Properties predicted by machine learning (not simulated directly):

When La3Pd2PtGa3 (P-62m) is calculated with ML-r2SCAN meta-GGA, the cohesive energy is 4.7 eV atom⁻¹.
When Ba4Ra6Al5Ag5P10H10 (P-4m2) is calculated with ML-r2SCAN meta-GGA, the Young's modulus (Y) is 75 GPa.
When Sc4TaSe2S2 (I4/m, #87) is calculated with ML-r2SCAN meta-GGA, the specific isochoric heat capacity cv at T = 298 K is 0.36 J/g·K.
When melt-quenched amorphous GaSnWOx (Ga:Sn:W = 47:45:8) is calculated with ML-r2SCAN with HSE06's shift (remark: a learned potential made the glass; this method failed a lab check), the n at 633 nm is 2.00.
We ran ML-HSE06 hybrid DFT on SrSc2(SeO3)4 (Pnma, #62) and found that its sub-gap reflectivity R is 0.08.
We ran ML-r2SCAN+rVV10 and r2SCAN on BiSbTe3 (R3m, #160) and found that its maximum shear piezoelectric charge constant is 19 pC/N.
We ran ML-r2SCAN meta-GGA on zinc beryllium oxide (ZnBeO2) (Pna2_1, #33) and found that its electron polaron mass is 0.5 m_e.
When intermetallic Mg5Ni2 (Ibam, #72) is calculated with ML-r2SCAN meta-GGA, the hyperbolic bandwidth is 0.00 eV.
When yttrium scandium palladium selenide (YSc3PdSe3) (Cmmm, #65) is calculated with ML-r2SCAN meta-GGA, the smallest principal Drude plasma energy ħω_p is 2.2 eV.
When intermetallic ZrNi12Au3 (P4/nmm, #129) is calculated with ML-r2SCAN meta-GGA, the cohesive energy is 4.5 eV atom⁻¹.
When SrLa4Al4Zn4Sn2 (P1, #1) is calculated with ML-r2SCAN meta-GGA, the elastic constant C12 is 34 GPa.
When Pr3HfGa4Ni5Au11 (I4/mmm, #139) is calculated with ML-r2SCAN meta-GGA, the lowest plasmon energy is 12 eV.
When cesium cobalt bismuth oxide (Cs2CoBiO4) (I-4, #82) is calculated with ML-r2SCAN meta-GGA, the magnetic energy difference ΔE = E_other − EFM (lowest-energy other order) is -29 meV per magnetic atom.
When strontium chromium sulfide (SrCrS3) (Pnma, #62) is calculated with ML-r2SCAN meta-GGA, the speed of longitudinal sound waves is 4.6 km/s.
When Y4PtGeC2 (P-6m2, #187) is calculated with ML-r2SCAN meta-GGA, the volume-normalized absorption cross section of a small nanosphere in water (700–1350 nm) is 5.1 μm²/μm³.
When Ti3Mn2Fe3Ag2Rh5 (P4/nmm, #129) is calculated with ML-r2SCAN meta-GGA, the reflectance at 450 nm is 56 %.